# Neural-network predictions for possibly hypothetical materials

ML-r²SCAN+U run on TiMnNd2O6 (P2_1/c) (remark: 4f levels left out) finished: predicted least direct gap = 2.29 eV
ML-r²SCAN+U run on Ni3CaO4 (R-3m) finished: predicted least direct gap = 3.33 eV
ML-hybrid DFT (HSE06) run on Hg2TaF9 (P213) finished: predicted least direct gap = 4.69 eV
ML-DFT (r2SCAN) run on Ag3HgPO4Se (P2_13) finished: predicted least direct gap = 1.01 eV
ML-r²SCAN+rVV10 run on ordered Ba0.5Sr0.5Te (P4/mmm) finished: predicted least direct gap = 2.02 eV
ML-r²SCAN+U run on Al2CrTi2O8 (Pc) finished: predicted least direct gap = 0.81 eV
ML-HSE06+D3 run on LaAl7Te7SeBr8 (P-3m1) finished: predicted least direct gap = 2.87 eV
ML-r²SCAN+rVV10 run on Tl(SbF6)2 (P-1) finished: predicted least direct gap = 2.78 eV
ML-DFT (r2SCAN) run on Si2N3H (P2_13) finished: predicted least direct gap = 5.63 eV
ML-r²SCAN+rVV10 run on CuCa2Cl5 (P-1) finished: predicted least direct gap = 3.28 eV
ML-hybrid DFT (HSE06) run on Ga9Tl2KTe12 (Cm) finished: predicted least direct gap = 1.54 eV
ML-r²SCAN+U run on PdNiAs4O8 (P-4b2) finished: predicted least direct gap = 1.45 eV
ML-DFT (r2SCAN) run on ZrMg2Se4 (P4_122) finished: predicted least direct gap = 1.41 eV
ML-r²SCAN+U run on PuCa2K3O6 (C2/m) finished: predicted least direct gap = 2.11 eV
ML-hybrid DFT (HSE06) run on SrBi4O20P4 (P1) finished: predicted least direct gap = 2.80 eV
ML-hybrid DFT (HSE06) run on SnInScBr6 (P312) finished: predicted least direct gap = 3.05 eV